Surrogate-model predictions

When a film of Li(110) on LaOBr(001) (matlockite structure) is calculated with estimated r2SCAN+rVV10 (remark: this method failed a lab check: a work of adhesion's change between two substrates), the work of separation is 0.44 J/m².